Properties predicted by machine learning for materials that may not exist

1. BaPdSe2O2 [R-3m]: ML-HSE06, on the structure from r²SCAN+D4 ion-clamped dielectric constant from the HSE06 hybrid functional 6.13
2. Cs3AlGe2O7 [C2/c]: ML-r2SCAN electronic contribution to the dielectric constant from r2SCAN 2.71